Machine-learning estimates, not calculations

formula & functional & remark & interfacial work of separation [J/m²] \\
\hline
tetragonal NbP (001)/tetragonal MnIr (110) interface & ML-estimated r²SCAN+rVV10 & - & 4.34 \\
cubic BaNbO₃ (100)/cubic TiNiSn (110) interface & ML-estimated r²SCAN+rVV10 & this method failed a lab check: work of separation & 2.03 \\
hexagonal Ti₂AlC (0001)/tetragonal Cu₂ZnGeS₄ (103) interface & ML-estimated r²SCAN+rVV10 & this method failed a lab check: work of separation & 3.63 \\
Pnnm Pd2B(110) on P63/mmc Ta2GaC(0001) & ML-estimated r²SCAN+rVV10 & - & 4.01 \\
P6222 NbSi2(0001) on F-43m ZnTe(111)A & ML-estimated r²SCAN+rVV10 & this method failed a lab check: work of separation & 1.14 \\
Im-3m W(111) on Pm-3m NdCd(110) & ML-estimated r²SCAN+rVV10 & - & 3.27 \\
MgWO₄ (1̄11) covered by Os (0001) & ML-estimated r²SCAN+rVV10 & this method failed a lab check: a work of adhesion's change between two substrates & 1.43 \\
P63/mmc Cr2AlC(10-10) on Fm-3m SrS(100) & ML-estimated r²SCAN+rVV10 & this method failed a lab check: work of separation & 0.53 \\
Pnma LaBO3(011) on P42/mnm FeF2(101) & ML-estimated r²SCAN+rVV10 & - & 0.84 \\
Pnma LaGaO3(001) on Pnma LaCrO3(100) & ML-estimated r²SCAN+rVV10 & - & 3.27 \\
Pnma Pt3Ge2(100) on Im-3m W(111) & ML-estimated r²SCAN+rVV10 & - & 4.58 \\
cubic Bi₄Ge₃O₁₂ (110)/orthorhombic YAlO₃ (100) interface & ML-estimated r²SCAN+rVV10 & - & 1.7 \\
orthorhombic ZrSi₂ (001)/hexagonal Tb (101̄0) interface & ML-estimated r²SCAN+rVV10 & - & 2.99 \\
cubic YRh₂ (110)/tetragonal HfO₂ (001) interface & ML-estimated r²SCAN+rVV10 & this method failed a lab check: work of separation & 1.99 \\
tetragonal In (110)/cubic Au (110) interface & ML-estimated r²SCAN+rVV10 & - & 2.13 \\
tetragonal ZnSnP₂ (110)/tetragonal PbTiO₃ (210) interface & ML-estimated r²SCAN+rVV10 & - & 1.13 \\
cubic MgPd (110)/cubic Ir₂P (110) interface & ML-estimated r²SCAN+rVV10 & - & 3.08 \\
Ni₂B (101) covered by Ag (111) & ML-estimated r²SCAN+rVV10 & this method has passed no lab check, and failed one on pairs that react & 2.82 \\
orthorhombic TaB (001)/cubic LiI (100) interface & ML-estimated r²SCAN+rVV10 & this method failed a lab check: work of separation & 1.06 \\
tetragonal W₂B (211)/SnSe (100) (Pnma) interface & ML-estimated r²SCAN+rVV10 & this method failed a lab check: work of separation & 2.08 \\
Cmmm Ta5B6(010) on Fm-3m HgF2(110) & ML-estimated r²SCAN+rVV10 & this method failed a lab check: work of separation & 2.84 \\
tetragonal TaO₂ (100)/tetragonal InBi (001) interface & ML-estimated r²SCAN+rVV10 & - & 0.68 \\
TiSi₂ (010) (Fddd)/hexagonal Lu (101̄0) interface & ML-estimated r²SCAN+rVV10 & - & 3.22 \\
tetragonal MoO₂ (001)/rhombohedral NaInS₂ (101̄4) interface & ML-estimated r²SCAN+rVV10 & this method failed a lab check: work of separation & 0.77 \\